Predictions of a model fitted to DFT for possibly hypothetical materials (not first-principles results).

When cubic GaN(110) on rhombohedral ZnPtF6(01-12) is calculated with ML-r²SCAN+rVV10 (remark: this method failed a lab check), the work per unit area to separate the interface into two free surfaces is 1.10 J m-2.
When tetragonal TiAl(101) on cubic V(111) is calculated with ML-r²SCAN+rVV10 (remark: this method failed a lab check), the work per unit area to separate the interface into two free surfaces is 3.94 J m-2.
When rhombohedral Al2O3(0001) on orthorhombic LaLuO3(001), coincidence cell 2 is calculated with ML-r²SCAN+rVV10 (remark: this method failed a lab check), the work per unit area to separate the interface into two free surfaces is 2.25 J m-2.
We ran ML-r²SCAN+rVV10 on monoclinic HfTe3(001) on monoclinic Ba2TiO4(001), coincidence cell 2 (remark: this method failed a lab check) and found that its work per unit area to separate the interface into two free surfaces is 0.28 J m-2.
We ran ML-r²SCAN+rVV10 on P21/m TaSe3(001) on Im-3m W(110) (remark: this method failed a lab check) and found that its work per unit area to separate the interface into two free surfaces is 2.16 J m-2.
We ran ML-r²SCAN+rVV10 on monoclinic Pd7Se2(001) on cubic TaN(100), coincidence cell 2 (remark: this method failed a lab check) and found that its work per unit area to separate the interface into two free surfaces is 2.50 J m-2.
When orthorhombic Y3Ge4(001) on orthorhombic ZrGe2(010) is calculated with ML-r²SCAN+rVV10 (remark: this method failed a lab check), the work per unit area to separate the interface into two free surfaces is 2.49 J m-2.
When cubic Au(100) on cubic CaSe(100), coincidence cell 2 is calculated with ML-r²SCAN+rVV10 (remark: this method failed a lab check), the work per unit area to separate the interface into two free surfaces is 0.96 J m-2.